Task: estimate the ML-r2SCAN result for orthorhombic SmRhZn in Pnma.
Answer: daylight through a 10 nm film 20.0 %

Task: estimate the ML-r2SCAN result for ScGa in I41/amd.
Answer: states at the Fermi level 0.668 per eV per atom

Q: What does ML-r2SCAN give for tetragonal TaLaO4 (112) in I41/amd (from the bulk band edges)?
A: The electron affinity is 2.34 eV.

Task: estimate the ML-r2SCAN result for tetragonal Ag2MgSnS4 in P-42m.
Answer: refractive index 2.44

Task: estimate the ML-r2SCAN result for orthorhombic CaAs4O11 in Cmce.
Answer: r2SCAN gap without the coupling 2.41 eV

Q: What does ML-r2SCAN+rVV10 give for tetragonal CdB2Te4 in I-4 (at 300 K)?
A: The frequency below which heat is carried (90%) is 72.4 cm-1.

Task: estimate the ML-r2SCAN+rVV10 result for tetragonal Mg4MnS5 in I-4.
Answer: Young's modulus 54 GPa

Task: estimate the ML-r2SCAN result for Sr2Cu6Sb3 in P-62m.
Answer: interband ε2 (3 eV) 11.7